Machine-learning estimates for possibly hypothetical materials:

Ba1 F12 Mg2 Ni1 [Imm2, No. 44] by ML-r2SCAN+U → modulus of rigidity (G) 23.5 GPa